Estimated by a model fitted to DFT

Ti8C5 (01-15) (R-3m)/Nb (100) (Im-3m) interface
functional: ML-predicted r²SCAN+rVV10
interfacial work of separation: 3.5 J m⁻²

Fd-3m Si(100) on P63/mmc CuScO2(11-20)
functional: ML-predicted r²SCAN+rVV10
interfacial work of separation: 1.5 J m⁻²

Pt2Si (100) (I4/mmm)/BaHfN2 (001) (P4/nmm) interface
functional: ML-predicted r²SCAN+rVV10
remark: this method failed a lab check: work of separation
interfacial work of separation: 1.1 J m⁻²

CrB4 (001) (Pnnm)/Ni2B (211) (I4/mcm) interface
functional: ML-predicted r²SCAN+rVV10
interfacial work of separation: 4.3 J m⁻²

Nb5N6 (0001) (P63/mcm)/MoSe2 (0001) (P63/mmc) interface
functional: ML-predicted r²SCAN+rVV10
remark: this method failed a lab check: work of separation
interfacial work of separation: 1.5 J m⁻²

ThN (111) (Fm-3m)/Sb (0001) (R-3m) interface
functional: ML-predicted r²SCAN+rVV10
interfacial work of separation: 1.6 J m⁻²

MnO2 (100) (P42/mnm)/SnO2 (110) (P42/mnm) interface
functional: ML-predicted r²SCAN+rVV10
interfacial work of separation: 1.3 J m⁻²

Ru(0001) on CaO(110) (rock salt structure)
functional: ML-predicted r²SCAN+rVV10
remark: this method failed a lab check: a work of adhesion's change between two substrates
interfacial work of separation: 1.6 J m⁻²

FeNi (100) (P4/mmm)/CaTi2O4 (021) (Cmcm) interface
functional: ML-predicted r²SCAN+rVV10
interfacial work of separation: 3.2 J m⁻²

P63/mmc Er(0001) on I4/mcm Co2B(110)
functional: ML-predicted r²SCAN+rVV10
interfacial work of separation: 4.3 J m⁻²

I4/mmm Y2BiO2(101) on Fd-3m LaNi2(100)
functional: ML-predicted r²SCAN+rVV10
interfacial work of separation: 2.1 J m⁻²

I41/amd TbPO4(110) on R-3c InF3(01-12)
functional: ML-predicted r²SCAN+rVV10
interfacial work of separation: 1.2 J m⁻²

MoB2 (10-14) (R-3m)/RbF (100) (Fm-3m) interface
functional: ML-predicted r²SCAN+rVV10
remark: this method failed a lab check: work of separation
interfacial work of separation: 0.6 J m⁻²

Rb2O (111) (Fm-3m)/SiO2 (10-11) (P3221) interface
functional: ML-predicted r²SCAN+rVV10
interfacial work of separation: 1 J m⁻²

K2PdCl6 (100) (Fm-3m)/Ca4Bi2O (001) (I4/mmm) interface
functional: ML-predicted r²SCAN+rVV10
interfacial work of separation: 0.4 J m⁻²

CrSb (0001) (P63/mmc)/ZrSiSe (001) (P4/nmm) interface
functional: ML-predicted r²SCAN+rVV10
interfacial work of separation: 0.8 J m⁻²

FePt (101) (P4/mmm)/Ge4As2Te7 (0001) (R-3m) interface
functional: ML-predicted r²SCAN+rVV10
remark: this method failed a lab check: work of separation
interfacial work of separation: 1.3 J m⁻²

Au (100) (Fm-3m)/KBr (100) (Fm-3m) interface
functional: ML-predicted r²SCAN+rVV10
remark: this method failed a lab check: work of separation
interfacial work of separation: 0.4 J m⁻²

RhSi (110) (P213)/In (110) (I4/mmm) interface
functional: ML-predicted r²SCAN+rVV10
interfacial work of separation: 1.6 J m⁻²

Im-3m Nb(110) on P3221 CaIr2P2(10-10)
functional: ML-predicted r²SCAN+rVV10
remark: this method failed a lab check: work of separation
interfacial work of separation: 2.8 J m⁻²

ZrSi (001) (Cmcm)/BaNiO3 (10-10) (P63/mmc) interface
functional: ML-predicted r²SCAN+rVV10
remark: this method failed a lab check: work of separation
interfacial work of separation: 3.1 J m⁻²

BeTe (100) (F-43m)/NaCl (100) (Fm-3m) interface
functional: ML-predicted r²SCAN+rVV10
interfacial work of separation: 0.5 J m⁻²

LiH (100) (Fm-3m)/BaMgF4 (010) (Cmc21) interface
functional: ML-predicted r²SCAN+rVV10
interfacial work of separation: 0.6 J m⁻²

ZrSiS (001) (P4/nmm)/LuRh2 (100) (Fd-3m) interface
functional: ML-predicted r²SCAN+rVV10
interfacial work of separation: 2.2 J m⁻²

Fd-3m LuRh2(110) on P63/m Nb3Te4(10-10)
functional: ML-predicted r²SCAN+rVV10
interfacial work of separation: 2.4 J m⁻²

Ta (110)/BaO-terminated BaSnO3 (001) (cubic perovskite type)
functional: ML-predicted r²SCAN+rVV10
remark: this method failed a lab check: a work of adhesion's change between two substrates
interfacial work of separation: 1.3 J m⁻²

Pm-3m YPt3(110) on P-3m1 SnSe2(0001)
functional: ML-predicted r²SCAN+rVV10
remark: this method failed a lab check: work of separation
interfacial work of separation: 1.9 J m⁻²

P63/mmc Er(0001) on R-3m RbTbSe2(10-14)
functional: ML-predicted r²SCAN+rVV10
remark: this method failed a lab check: work of separation
interfacial work of separation: 1.3 J m⁻²

LaNi2 (111) (Fd-3m)/BN (0001) (P63/mmc) interface
functional: ML-predicted r²SCAN+rVV10
remark: this method failed a lab check: work of separation
interfacial work of separation: 0.7 J m⁻²

Zr3Ge (100) (P42/n)/Mo2B (001) (I4/mcm) interface
functional: ML-predicted r²SCAN+rVV10
interfacial work of separation: 4.2 J m⁻²

Fm-3m Rh(110) on P-4m2 HgCdTe2(112) [zincblende (110)]
functional: ML-predicted r²SCAN+rVV10
remark: this method failed a lab check: work of separation
interfacial work of separation: 2.4 J m⁻²

Ti3AlC (110) (Pm-3m)/ZnGa2O4 (110) (Fd-3m) interface
functional: ML-predicted r²SCAN+rVV10
remark: this method failed a lab check: work of separation
interfacial work of separation: 3.5 J m⁻²